Surrogate-model predictions

NaCl-type ThP(100)/orthorhombic Hf3AlN(021) / ML-predicted r2SCAN+rVV10 / work of interfacial separation: 2.4 J m⁻²
stannite-type Cu2CdGeTe4(001)/antifluorite K2S(111) / ML-predicted r2SCAN+rVV10 / work of interfacial separation: 0.4 J m⁻²
hexagonal NbAu2(10-10)/matlockite-type BaHBr(001) / ML-predicted r2SCAN+rVV10 (remark: this method failed a lab check: work of separation) / work of interfacial separation: 1 J m⁻²
P63/mmc Co(10-11) on I-42m Cu2CdSnTe4(101) / ML-predicted r2SCAN+rVV10 (remark: this method failed a lab check: work of separation) / work of interfacial separation: 2.1 J m⁻²